Within ML-r2SCAN+D3, amorphous AlS (atomic ratio Al:S = 18:82) (remark: a learned potential made the glass) is found to have a predicted gap without tail states of 2.0 eV.
amorphous Al–Mg–Ta–O (18.5 at.% Al, 14.9 at.% Mg, 6.8 at.% Ta and 59.8 at.% O) was studied in ML-DFT-HSE06 (remark: a learned potential made the glass), where its predicted bandgap with tail states equals 5.1 eV.